Crystal & Symmetry & Functional & G [GPa] \\
\hline
InNiSb & F$\bar{4}$3m, #216 & ML-DFT-r2SCAN & 38 \\
GaRhHfMg & F$\bar{4}$3m, #216 & ML-DFT-r2SCAN & 43 \\
GeNi$_6$Au & P4/mmm, #123 & ML-DFT-r2SCAN & 76 \\
Co$_4$Ca$_3$Ge$_2$ & C2/m, #12 & ML-DFT-r2SCAN & 34 \\
Au$_8$Cu$_4$Zr$_5$ & Cmce, #64 & ML-DFT-r2SCAN & 53 \\
Pt$_{15}$Cu$_3$FeZnBa$_4$ & P6$_3$22, #182 & ML-DFT-r2SCAN & 49 \\
Bi$_4$NiZn$_2$Al & Pca2$_1$, #29 & ML-r2SCAN+rVV10 & 21 \\
La4Tl3RuPt2Pb21 & P4/mmm & ML-DFT-r2SCAN & 17 \\
NiTa2Te6 & P-31m & ML-r2SCAN+D4 & 17 \\
LaY4InPt2 & Cmcm & ML-DFT-PBEsol & 24 \\
HfLaSbO$_6$ & C2/c, #15 & ML-DFT-r2SCAN & 55 \\
ZrInAuS$_3$ & Cmcm, #63 & ML-r2SCAN+rVV10 & 27 \\